Surrogate-model predictions

| Crystal | Method | Work of separation [J/m²] |
|---|---|---|
| Fm-3m Th(111) on P6/mmm TaB2(0001) | estimated r2SCAN+rVV10 | 4.09 |
| P-3m1 PtSe2(0001) on P-6m2 WN(10-10) | estimated r2SCAN+rVV10 | 0.47 |